Machine-learning estimates, not calculations

Calculations on I4/mmm Pt2Si(101) on Cmcm NiB(111) with estimated r2SCAN+rVV10 yield an ideal work of separation of 2.61 J m-2.

With estimated r2SCAN+rVV10, we obtain for tetragonal Cu₂ZnGeS₄(001) on top of cubic Si(110) an ideal work of separation of 0.95 J m-2.

Calculations on trigonal Pr₂O₃(0001) on top of γ-AgI(110) with estimated r2SCAN+rVV10 yield an ideal work of separation of 0.37 J m-2.

Calculations on Li(110)/W-terminated W₂B(001) with estimated r2SCAN+rVV10 (remark: this method has passed no lab check, and failed one on pairs that react) yield an ideal work of separation of 2.5 J m-2.